Estimated by a model fitted to DFT

estimated r2SCAN predicts that interstitial Al [0] in Si (diamond-cubic) has a rate-limiting migration barrier of 1.45 eV. surrogate r2SCAN gives interstitially diffusing Mo with charge 0 in InP (F-43m) (zinc-blende) a long-range migration barrier of 0.97 eV. ML-r2SCAN gives interstitial Fe atoms carrying total charge +1 in Sc2O3 (Ia-3) (bixbyite) a long-range migration barrier of 1.04 eV. estimated r2SCAN predicts that the interstitial B atom carrying total charge +3 in Si3N4 (β-phase) has a kinetic barrier to long-range diffusion of 0.74 eV. surrogate HSE06 gives Hf on interstitial sites with charge +2 in ZrO2 (P42/nmc) (tetragonal) a migration barrier of 1.96 eV. estimated r2SCAN predicts that Ru in interstitial configuration with charge +3 in BeO (wurtzite) has an activation energy for migration of 2.39 eV. surrogate r2SCAN gives the S_W–V_W complex in W (Im-3m) (bcc) a hopping barrier for long-range diffusion of 1.94 eV. estimated r2SCAN gives Lu_Ti–V_Ti pair in TiC (Fm-3m) (rock-salt) a migration barrier of 5.4 eV. ML-estimated r2SCAN gives the Ru_N–V_N complex in TaN (P-6m2) (WC-type) a migration energy of 4.98 eV. estimated r2SCAN predicts that vacancy-mediated Y_Ge (V_Ge partner) with charge -1 in germanium has a migration energy of 1.74 eV. ML-r2SCAN gives vanadium interstitial migration in 3C-silicon carbide (F4̄3m, no. 216) (q=+2) a migration barrier of 2.8 eV. surrogate r2SCAN gives B interstitial in charge state +1 in HfZrO4 (ordered ferroelectric) an activation energy for migration of 1.24 eV. surrogate r2SCAN predicts that Ge migration by the interstitial mechanism in ZnSe (F-43m) (zinc-blende, charge -2) has a migration energy of 0.89 eV. surrogate HSE06 gives the +1 state of Pd atom at an interstitial site in HfO2 (polar orthorhombic) a hopping barrier for long-range diffusion of 1.73 eV. ML-estimated HSE06 gives diffusing Fe interstitials [+1] in zinc-blende ZnTe a migration barrier of 0.41 eV. estimated r2SCAN predicts that Mn_i^+2 in GaP (zinc-blende) has a migration barrier of 0.92 eV. ML-predicted HSE06 gives the +3 state of diffusing Pd interstitials in In2O3 (bixbyite) an energy barrier for diffusion (excluding formation) of 1.25 eV. ML-predicted r2SCAN predicts that the Sc_Ni–V_Ni complex in Ni (Fm-3m) (fcc) has a migration barrier of 1.36 eV. estimated r2SCAN predicts that Y substituting Si and migrating via a Si vacancy in NiSi (orthorhombic) has a migration barrier of 2.07 eV. estimated HSE06 gives Mn interstitial carrying total charge 0 in BAs (zinc-blende) a migration enthalpy of 1.79 eV. ML-r2SCAN predicts that Sb_Al with a neighbouring V_Al carrying total charge -1 in Al2O3 (θ-phase) has a rate-limiting migration barrier of 3.18 eV. ML-predicted r2SCAN gives W(i) carrying total charge +6 in orthorhombic YF3 a rate-limiting migration barrier of 2.47 eV. surrogate HSE06 gives interstitial Br with charge -1 in rhombohedral LiTaO3 a hopping barrier for long-range diffusion of 1.02 eV. ML-predicted r2SCAN predicts that Na substituting Co and migrating via a Co vacancy in CoSi2 (Fm-3m) (fluorite-type) has a diffusion barrier of 3.09 eV.